Estimated by a model fitted to DFT

- Sn(100)/N-terminated antiperovskite-structured Ti3AlN(001) stack: estimated r2SCAN+rVV10 (remark: this method has passed no lab check, and failed one on pairs that react) work of separation 2.01 J/m^2
- Imma MgB7(010) on Fddd SrN6(011): estimated r2SCAN+rVV10 work of separation 1.89 J/m^2
- orthorhombic Ag2SeO4(011)/orthorhombic CaZrO3(001) interface: estimated r2SCAN+rVV10 work of separation 1.36 J/m^2
- B2 TiRe(100)/cubic SrTiO3(100) interface: estimated r2SCAN+rVV10 (remark: this method failed a lab check: work of separation) work of separation 2.42 J/m^2
- C49 ZrSi2(001)/D022 NbGa3(112) interface: estimated r2SCAN+rVV10 work of separation 2.47 J/m^2
- antifluorite K2Te(111)/orthorhombic Si2N2O(010) interface: estimated r2SCAN+rVV10 work of separation 1.02 J/m^2
- cubic InP(111)B/rhombohedral KErS2(0001) interface: estimated r2SCAN+rVV10 work of separation 0.56 J/m^2
- cubic MnS(100)/cubic NaCl(100) interface: estimated r2SCAN+rVV10 work of separation 0.34 J/m^2
- hexagonal Ta3AlC2(0001)/CsCl-type YbPd(111) interface: estimated r2SCAN+rVV10 work of separation 3.62 J/m^2
- Fm-3m Pt(100) on Fddd Ag2SO4(111): estimated r2SCAN+rVV10 (remark: this method failed a lab check: work of separation) work of separation 1.43 J/m^2
- orthorhombic BaGeO3(001)/trigonal BaSb2O6(11-20) interface: estimated r2SCAN+rVV10 work of separation 1.04 J/m^2
- perovskite LaLuO3(001)/orthorhombic CaZrO3(010) interface: estimated r2SCAN+rVV10 work of separation 1.64 J/m^2
- orthorhombic BaPd(010)/tetragonal TaO2(100) interface: estimated r2SCAN+rVV10 work of separation 1.03 J/m^2
- hexagonal Mn5Ge3(10-10)/tetragonal LaCuOSe(100) interface: estimated r2SCAN+rVV10 (remark: this method failed a lab check: work of separation) work of separation 1.13 J/m^2
- Zn(0001)/aluminium diboride-structured MgB2(10−11) stack: estimated r2SCAN+rVV10 (remark: this method has passed no lab check, and failed one on pairs that react) work of separation 1.66 J/m^2
- trigonal SiTe2(0001)/tetragonal MoSi2(101) interface: estimated r2SCAN+rVV10 work of separation 1.15 J/m^2
- cubic ScAl3(111)/orthorhombic BaAg2(011) interface: estimated r2SCAN+rVV10 work of separation 1.46 J/m^2
- L12 HfIr3(111)/hexagonal Pd2Si(11-21) interface: estimated r2SCAN+rVV10 work of separation 4.26 J/m^2
- P4/nmm HfSiS(001) on F-43m BeSe(100): estimated r2SCAN+rVV10 (remark: this method failed a lab check: work of separation) work of separation 0.96 J/m^2
- L12 Ni3Si(110)/hexagonal BaAgSb(10-10) interface: estimated r2SCAN+rVV10 (remark: this method failed a lab check: work of separation) work of separation 1.8 J/m^2
- V(110) on Ti-ended Ti2GaC(0001) (211 MAX structure): estimated r2SCAN+rVV10 (remark: this method has passed no lab check, and failed one on pairs that react) work of separation 4.7 J/m^2
- P4/mcc NbTe4(110) on Cc Ga2Se3(010): estimated r2SCAN+rVV10 (remark: this method failed a lab check: work of separation) work of separation 0.36 J/m^2
- fcc Au(111)/rhombohedral B13C2(01-12) interface: estimated r2SCAN+rVV10 work of separation 2.83 J/m^2
- hexagonal YCu5(10-10)/orthorhombic Ca2Ge(001) interface: estimated r2SCAN+rVV10 (remark: this method failed a lab check: work of separation) work of separation 1.66 J/m^2
- trigonal PtSe2(0001)/tetragonal Co2B(101) interface: estimated r2SCAN+rVV10 work of separation 1.79 J/m^2
- Pm-3m TiRu(100) on I4/mmm Sr2ZnN2(001): estimated r2SCAN+rVV10 (remark: this method failed a lab check: work of separation) work of separation 2.02 J/m^2
- orthorhombic BaPd(010)/hexagonal SrPd5(10-10) interface: estimated r2SCAN+rVV10 work of separation 2.15 J/m^2
- P42/ncm AuI(001) on C2/m MnPS3(001): estimated r2SCAN+rVV10 work of separation 0.21 J/m^2
- I4/m CsAgO(110) on Pbcn MgNb2O6(100): estimated r2SCAN+rVV10 work of separation 1.26 J/m^2
- cubic TiC(100)/orthorhombic Sr2In2O5(100) interface: estimated r2SCAN+rVV10 (remark: this method failed a lab check: work of separation) work of separation 1.38 J/m^2
- Fm-3m ThSe(100) on P63mc BeO(10-10): estimated r2SCAN+rVV10 (remark: this method failed a lab check: work of separation) work of separation 1.19 J/m^2
- fcc Rh(100)/trigonal Ge2As2Te5(0001) interface: estimated r2SCAN+rVV10 (remark: this method failed a lab check: work of separation) work of separation 2.25 J/m^2